Machine-learned estimates follow: all values approximate what the named method would give, and none is a calculation or measurement. Some random noise has been added.

Method: ML-predicted HSE06; property: binding energy (separated minus paired, all defects neutral); structure: Ti at a site normally held by Ge and an extra vanadium atom between lattice sites on neighbouring sites in Ge (Fd-3m); value: 2.0 eV.
ML-predicted HSE06 total association energy (energy released when the vacancy and all dopants come together, all species neutral) for the vacancy-dopant cluster Al2NV in silicon: 4.5 eV.
System: the Ni-on-Ge substitution and Al at an interstitial site side by side in Ge (Fd-3m); functional: ML-predicted HSE06; defect-pair binding energy (all species neutral, positive for attraction): 2.5 eV.
Checked the ML-predicted HSE06 binding energy (drop in energy from two distant neutral defects to one neutral pair) for an extra Pt atom between lattice sites as a nearest neighbour of Cl on a host lattice site in Si and got about 2.71 eV.
Going by ML-predicted HSE06, the binding energy (drop in energy from two distant neutral defects to one neutral pair) for silicon containing substitutional S and a substitutional Mg atom as nearest neighbours should be about 3.08 eV.
